Surrogate-model predictions

Compound	Functional	Remark	Interfacial work of separation [J m⁻²]
Ag(001) on top of WSi2(101)	ML-estimated r2SCAN+rVV10	this method has passed no lab check, and failed one on pairs that react	2.32
Ir(111) on TiAl-ended Ti3AlN(111) (antiperovskite structure)	ML-estimated r2SCAN+rVV10	this method has passed no lab check, and failed one on pairs that react	5.98